These calculated values have been blurred a little, so none is exact

rhombohedral LaAlO3 in R-3c, N on O's site next to a vacancy of O
functional: approximate DFT-HSE06
remark: N_O–v_O(+6) may not be converged
E_bind (isolated defects minus complex) for N_O (q = +4) + Vac_O (q = +2) -> (N_O–Vac_O) (q = +6): -0.68 eV

wurtzite ZnO in P63mc, Al on Zn's site next to a vacancy of O
functional: approximate DFT-HSE06
E_bind (isolated defects minus complex) for Al_Zn (q = +1) + Vac_O (q = 0) -> (Al_Zn–Vac_O) (q = +1): -1.04 eV